Surrogate-model predictions

{"formula": "film of Mo (100) (Im3̄m) on Ba₃P₄ (010) (Fdd2)", "xc": "ML-r2SCAN+rVV10", "remark": "this method failed a lab check: work of separation", "work per unit area to separate the interface into two free surfaces [J m⁻²]": 2.3}